Machine-learning estimates, not calculations

| Crystal | Functional | Remark | Work of separation [J/m²] |
|---|---|---|---|
| Ho2O2Se(0001) grown on boron arsenide (111)B | ML-r2SCAN+rVV10 | - | 1.4 |
| Nb4AlC3(0001) grown on sodium sulfide (111) | ML-r2SCAN+rVV10 | this method failed a lab check: work of separation | 0.84 |
| P4/mmm BaNb4O6(001) on P63/mmc BaNiO3(11-20) | ML-r2SCAN+rVV10 | this method failed a lab check: work of separation | 2.22 |
| YPt3(110) grown on iridium(100) | ML-r2SCAN+rVV10 | - | 4.51 |
| B-terminated yttrium diboride (0001)/gold(001) interface | ML-r2SCAN+rVV10 | this method has passed no lab check, and failed one on pairs that react | 3.32 |
| tungsten mononitride (0001) grown on dicobalt silicide (001) | ML-r2SCAN+rVV10 | - | 6.39 |
| CuAu(101) on MoO3(100) (molybdite structure) | ML-r2SCAN+rVV10 | this method failed a lab check: a work of adhesion's change between two substrates | 0.71 |
| ε-TaN-structured tantalum nitride (11−20)/zirconium(0001) interface | ML-r2SCAN+rVV10 | this method has passed no lab check, and failed one on pairs that react | 4.12 |
| hexagonal yttrium disilicide (10-10) grown on lithium(100) | ML-r2SCAN+rVV10 | - | 1.65 |
| Ti2AlN(10-10) grown on Pt6Si5(001) | ML-r2SCAN+rVV10 | - | 2.48 |
| molybdenum trioxide (100) grown on lithium telluride (111) | ML-r2SCAN+rVV10 | - | 0.65 |
| LaGa2(10-11) grown on silica(100) [P4_12_12] | ML-r2SCAN+rVV10 | this method failed a lab check: work of separation | 2.32 |